Formula	Space group	Theory	Mean electron mass [m_e]
cubic RbMgVO4	F-43m, no. 216	ML-r2SCAN	3.8
tetragonal Al2BiN	I-42d, no. 122	ML-r²SCAN+rVV10	0.151
RaPb4Se5	Immm	ML-r²SCAN+rVV10	0.233
monoclinic BaSe3O7	P2_1/c, no. 14	ML-r²SCAN, without spin-orbit coupling, over all directions	4.0
trigonal RbW3Cl9	P-3, no. 147	ML-r²SCAN+U+rVV10	19.6
tetragonal Na8InAgBi2S12	I4/m, no. 87	ML-r2SCAN	0.82
C26H38Si2N4	P-1	ML-r²SCAN+rVV10	5.5
monoclinic AgPtF4	P2_1/c, no. 14	ML-r2SCAN	2.34
rhombohedral Sr4N2IF	R-3m, no. 166	ML-r²SCAN+rVV10	0.48
triclinic AgAsH2S4	P1, no. 1	ML-r2SCAN	1.23
tetragonal NaLiTe	P4/nmm, no. 129	ML-r²SCAN+rVV10	0.252
orthorhombic lithium lutetium silicate	Pca2_1, no. 29	ML-r2SCAN	0.50
Tl2SiF6	P-4m2	ML-r²SCAN+rVV10	0.72
monoclinic O10F9N	P2_1/c, no. 14	ML-r²SCAN+rVV10	10.2
trigonal MgMoSeO6	P-31c, no. 163	ML-r2SCAN	1.69
rhombohedral calcium hexafluorotitanate	R-3, no. 148	ML-r2SCAN	20.5